{"formula": "monoclinic NiHf3Si3", "sg": "C2/m", "xc": "ML-r2SCAN", "bulk modulus [GPa]": 171}
{"formula": "tetragonal Y2Sr3P4", "sg": "I4/mmm", "xc": "ML-r2SCAN", "energy of formation [eV/atom]": -1.4}
{"formula": "Fe-Co-P-Nb amorphous alloy (32 at.% Co, 18 at.% P and 12 at.% Nb, balance Fe)", "xc": "ML-r2SCAN", "remark": "a learned potential made the glass", "formation energy [eV/atom]": -0.2}
{"formula": "Ca(001) on TaC(110) (rock salt type)", "xc": "ML-r²SCAN+rVV10", "remark": "this method failed a lab check", "work of separation [J/m²]": 2.9}
{"formula": "SrGe0.75Zr0.25O3/NaSbO3, pseudomorphic on Sr0.5Pb0.5TiO3(001)", "xc": "an ML model of a dielectric-dependent hybrid with spin–orbit coupling", "remark": "this method failed a lab check", "electron barrier from the first layer into the second [eV]": -2.3}
{"formula": "monoclinic Bi4PaLaCa2", "sg": "C2/m", "xc": "ML-r2SCAN", "mean lattice thermal conductivity with one isotope of each element at 300 K by the Boltzmann equation in r2SCAN [W/(m K)]": 4}
{"formula": "Fm-3m NaF(100)/R-3 BaSnF6(11-20) heterointerface", "xc": "ML-r²SCAN+rVV10 with HSE06 band edges", "valence offset (film less substrate) [eV]": 1.8}
{"formula": "GaP0.4375As0.5625/AlSb, pseudomorphic on GaAs(001)", "xc": "ML-HSE06 with spin–orbit coupling", "remark": "this method failed a lab check", "electron barrier from the first layer into the second [eV]": -0.2}
{"formula": "rhombohedral Sn9Ba7O24", "sg": "R3m", "case": "carbon substituting for oxygen", "xc": "ML-HSE06", "remark": "further charges may be stable", "transition level above valence band (0/-1) [eV]": 1.5}
{"formula": "hexagonal GaP (21-30)", "sg": "P63mc", "xc": "ML-r2SCAN", "surface energy [J/m2]": 0.8}
{"formula": "orthorhombic CdCl2", "sg": "Pnnm", "xc": "ML-r²SCAN+rVV10", "energy of formation [eV/atom]": -1.4}
{"formula": "Cs3SrBiScTe3", "sg": "P21", "xc": "ML-r2SCAN", "mean lattice thermal conductivity with one isotope of each element at 300 K by the Boltzmann equation in r2SCAN [W/(m K)]": 0.31}
{"formula": "monoclinic Ti5AuSe4", "sg": "P2/c", "xc": "ML-r2SCAN", "plasma frequency [eV]": 1.8}
{"formula": "NiGeO3", "sg": "R-3", "case": "at 300 K", "xc": "ML-r²SCAN+U", "isotopically pure lattice thermal conductivity [W/(m K)]": 19}
{"formula": "cubic ZnIrMnTi", "sg": "F-43m", "xc": "ML-r2SCAN", "estimated band gap [eV]": 0.0}
{"formula": "Y2SnSbTe3", "sg": "R3m", "case": "(01-12) surface", "xc": "ML-r²SCAN+rVV10", "surface energy [J/m2]": 0.5}
{"formula": "MoPt2Si3/4H-SiC(0001) stack", "xc": "ML-r²SCAN with HSE06 band edges", "remark": "this method failed a lab check", "electron barrier [eV]": 1.7}
{"formula": "hexagonal RhPd2Ca", "sg": "P6222", "xc": "ML-r2SCAN", "plasma frequency [eV]": 3.5}
{"formula": "monoclinic Y3ONSe2", "sg": "C2/m", "xc": "ML-r²SCAN, quasi-harmonic to first order", "mean linear thermal expansion at 300 K by r2SCAN [10⁻⁶/K]": 9}
{"formula": "GaP0.125As0.875/In0.0625Al0.9375As0.5P0.5, pseudomorphic on GaAs(001)", "xc": "ML-HSE06 with spin–orbit coupling", "remark": "this method failed a lab check", "electron barrier from the first layer into the second [eV]": -0.1}
{"formula": "I4/mmm Pt2Si(101) on P4/mbm Nb3Si2(100)", "xc": "ML-r²SCAN+rVV10", "remark": "this method failed a lab check", "work of separation [J/m²]": 3.7}
{"formula": "rhombohedral Ca3InB3O9", "sg": "R-3", "xc": "ML-HSE06", "estimated band gap [eV]": 5.8}
{"formula": "cubic RbTi2P3O12", "sg": "P213", "xc": "ML-HSE06", "estimated band gap [eV]": 4.7}
{"formula": "monolayer SnS on Sb(01-12)", "xc": "ML-r²SCAN+rVV10", "unrelaxed work of separation [J/m²]": 0.4}